According to ML-r²SCAN, Ti2In14Ga16Ni7Pd (P21/m) has an ε2^inter(1.25 eV) of 45.9.
According to ML-r²SCAN, Sr4Y3Zn4 (Immm, orthorhombic) has an ε2^inter(1.25 eV) of 22.8.